Estimated by a model fitted to DFT

| Formula | Symmetry | Case | Functional | Remark | Result |
|---|---|---|---|---|---|
| m-ZrO2 | - | beryllium in an interstitial position paired with hydrogen in an interstitial position | surrogate HSE06 hybrid DFT | - | binding energy (isolated defects minus complex) for Be_i^{0} + H_i^{-1} -> (Be_i-H_i)^{-1} 0.41 eV |
| hexagonal BN | - | antisite nitrogen on the boron sublattice paired with fluorine in an interstitial position | ML-estimated HSE06 hybrid DFT | - | binding energy (isolated defects minus complex) for N_B^{0} + F_i^{-1} -> (N_B-F_i)^{-1} 1.05 eV |
| HfSiO4 | I41/amd | vacancy of Hf next to interstitial Cl | ML-estimated HSE06 hybrid DFT | shallow levels aren't counted | (-2/-3) triple acceptor level above the valence band 2.2 eV |
| tetragonal TiSrO3 | I4/mcm | gallium incorporated on the strontium sublattice paired with lithium in an interstitial position | ML-HSE06 hybrid DFT | - | binding energy (isolated defects minus complex) for neutral defects 0.56 eV |
| monoclinic HfO2 | P21/c | Lu on Hf's site next to Se on O's site | estimated HSE06 hybrid DFT | shallow levels aren't counted | (+7/+5) transition level below the conduction band 5.2 eV |
| rutile (TiO2) | - | boron incorporated on the titanium sublattice paired with hydrogen in an interstitial position | estimated HSE06 hybrid DFT | shallow levels aren't counted | (0/-1) acceptor level above the valence band 3.11 eV |
| diamond-cubic C | - | diffusion of carbon-site arsenic via carbon vacancies, -2 charge state | ML-estimated r2SCAN meta-GGA | - | migration barrier 7.65 eV |
| monoclinic ordered Hf0.5Zr0.5O2 | Pc | silicon incorporated on the oxygen sublattice paired with zinc incorporated on the hafnium sublattice, chemically ordered alloy | surrogate HSE06 hybrid DFT | - | binding energy (isolated defects minus complex) for Si_O^{-2} + Zn_Hf^{-2} -> (Si_O-Zn_Hf)^{-4} 0.27 eV |
| corundum (Al2O3) | - | fluorine incorporated on the oxygen sublattice paired with molybdenum incorporated on the aluminum sublattice | ML-predicted HSE06 hybrid DFT | - | binding energy (isolated defects minus complex) for F_O^{+1} + Mo_Al^{+1} -> (F_O-Mo_Al)^{+2} -0.39 eV |
| zinc-blende GaAs | F-43m | O on As's site next to interstitial Li | ML-estimated HSE06 hybrid DFT | - | binding energy (isolated defects minus complex) for O_As^{-1} + Li_i^{+1} -> (O_As-Li_i)^{0} 0.89 eV |
| 4H-SiC | - | magnesium incorporated on the carbon sublattice paired with nitrogen in an interstitial position | ML-estimated HSE06 hybrid DFT | - | binding energy (isolated defects minus complex) for Mg_C^{+1} + N_i^{+1} -> (Mg_C-N_i)^{+2} 2.06 eV |
| α-quartz SiO2 | P3_221 | zinc incorporated on the silicon sublattice paired with a vacant silicon site | ML-predicted HSE06 hybrid DFT | shallow levels aren't counted | (-2/-4) transition level above the valence band 5.7 eV |
| zinc-blende GaP | F-43m | Re on Ga's site next to Te on P's site | surrogate HSE06 hybrid DFT | - | binding energy (isolated defects minus complex) for Fermi level at the valence band maximum -0.6 eV |
| monoclinic ZnGaInO4 | P2/m | aluminum incorporated on the zinc sublattice paired with sodium incorporated on the zinc sublattice, chemically ordered alloy | ML-HSE06 hybrid DFT | - | binding energy (isolated defects minus complex) for Fermi level in the middle of the gap 0.46 eV |
| AlN | - | sulfur incorporated on the nitrogen sublattice paired with manganese in an interstitial position | ML-HSE06 hybrid DFT | - | binding energy (isolated defects minus complex) for neutral defects 0.63 eV |
| ordered zinc-blende In0.5Ga0.5As | - | interstitial tungsten diffusion, +1 charge state | ML-predicted r2SCAN meta-GGA | - | migration barrier 0.81 eV |
| Si | - | cobalt in an interstitial position paired with cobalt in an interstitial position | ML-estimated HSE06 hybrid DFT | shallow levels aren't counted | (+2/+1) double donor level above the valence band 0.64 eV |
| ZnO | - | aluminum incorporated on the zinc sublattice paired with sulfur incorporated on the oxygen sublattice | estimated HSE06 hybrid DFT | - | binding energy (isolated defects minus complex) for Al_Zn^{+1} + S_O^{0} -> (Al_Zn-S_O)^{+1} -0.33 eV |
| rutile SnO2 | - | interstitial bromine diffusion, -1 charge state | surrogate HSE06 hybrid DFT | - | migration barrier 0.34 eV |
| rutile GeO2 | - | chlorine incorporated on the oxygen sublattice paired with nitrogen incorporated on the oxygen sublattice | surrogate HSE06 hybrid DFT | shallow levels aren't counted | (+6/+4) transition level above the valence band 0.05 eV |
| zircon-type ZrSiO4 | - | interstitial arsenic diffusion, neutral | estimated r2SCAN meta-GGA | - | migration barrier 0.6 eV |
| zinc-blende Si0.5Ge0.5 | F-43m | niobium incorporated on the silicon sublattice paired with tin incorporated on the germanium sublattice, chemically ordered alloy | surrogate HSE06 hybrid DFT | shallow levels aren't counted | (+1/0) donor level below the conduction band 0.62 eV |
| GaSb | - | diffusion of gallium-site lanthanum via gallium vacancies, -3 charge state | surrogate r2SCAN meta-GGA | - | migration barrier 2.19 eV |
| hexagonal La2O3 | - | interstitial gallium diffusion, -1 charge state | ML-estimated r2SCAN meta-GGA | - | migration barrier 0.82 eV |
| InP | - | iron incorporated on the indium sublattice paired with oxygen incorporated on the phosphorus sublattice | ML-HSE06 hybrid DFT | shallow levels aren't counted | (+1/0) donor level above the valence band 0.17 eV |
| orthorhombic Si2N2O | Cmc2_1 | chlorine incorporated on the nitrogen sublattice paired with antisite nitrogen on the oxygen sublattice | ML-predicted HSE06 hybrid DFT | - | binding energy (isolated defects minus complex) for Cl_N^{-2} + N_O^{-1} -> (Cl_N-N_O)^{-3} -0.77 eV |
| GaN | - | magnesium incorporated on the gallium sublattice paired with nickel in an interstitial position | estimated HSE06 hybrid DFT | - | binding energy (isolated defects minus complex) for Mg_Ga^{-1} + Ni_i^{+2} -> (Mg_Ga-Ni_i)^{+1} 1.49 eV |
| bixbyite Sc2O3 | - | silver incorporated on the scandium sublattice paired with fluorine incorporated on the oxygen sublattice | ML-predicted HSE06 hybrid DFT | shallow levels aren't counted | (+1/0) donor level above the valence band 1.11 eV |
| cuprite Cu2O | - | beryllium incorporated on the copper sublattice paired with lithium incorporated on the copper sublattice | ML-estimated HSE06 hybrid DFT | - | binding energy (isolated defects minus complex) for neutral defects 0.13 eV |
| diamond-cubic Ge | Fd-3m | Au on Ge's site next to Lu on Ge's site | ML-predicted HSE06 hybrid DFT | - | binding energy (isolated defects minus complex) for neutral defects 1.35 eV |
| bixbyite In2O3 | Ia-3 | Ge on In's site next to Si on O's site | estimated HSE06 hybrid DFT | - | binding energy (isolated defects minus complex) for neutral defects 1.69 eV |
| zinc-blende ZnS | F-43m | calcium incorporated on the zinc sublattice paired with manganese in an interstitial position | surrogate HSE06 hybrid DFT | shallow levels aren't counted | (+3/+2) triple donor level above the valence band 0.14 eV |